Surrogate-model predictions (not calculations)

Crystal	Symmetry	Method	Result
ScAl6In17Si2O43	P-1	ML-DFT (r2SCAN)	hole mass 7.1 m_e
TlPbVS4	P21/m	ML-r²SCAN+rVV10	hole mass 1.27 m_e
CdPaBr6	P-31m	ML-r²SCAN+U+rVV10	hole mass 30.1 m_e
La3AgSiS7	P6_3	ML-DFT (r2SCAN)	hole mass 1.70 m_e
Ba(Se2)3	C2/c	ML-DFT (r2SCAN)	hole mass 0.86 m_e
MgO(PO4)	P2_12_12_1	ML-r²SCAN+U	hole mass 11.4 m_e
LaCoF6	P-1	ML-r²SCAN+U	hole mass 13.1 m_e
ordered Rb0.5Li1.5S	C2/m	ML-DFT (r2SCAN)	hole mass 1.62 m_e
Pb2As3O6Br	P2_1/m	ML-DFT (r2SCAN)	hole mass 2.56 m_e
ordered MgTe0.5Se0.5	P-4m2	ML-r²SCAN+rVV10, averaged at 300 K	mean hole mass 0.95 mₑ
Cs2Li2PuTe4	P-43n	ML-r²SCAN+rVV10	hole mass 1.48 m_e
Sc2PaNbO8	Cmmm	ML-DFT (r2SCAN)	hole mass 1.85 m_e
C13H19F2SeO5	P-1	ML-r²SCAN+rVV10	hole mass 12.6 m_e
ZrGe2O4	P42/mbc	ML-r²SCAN+rVV10, averaged at 300 K	mean hole mass 1.54 mₑ
Pb2ZrO4	P42/mbc	ML-DFT (r2SCAN)	hole mass 1.61 m_e
P18H15AgFe4O4	P-1	ML-r²SCAN+rVV10	hole mass 9.9 m_e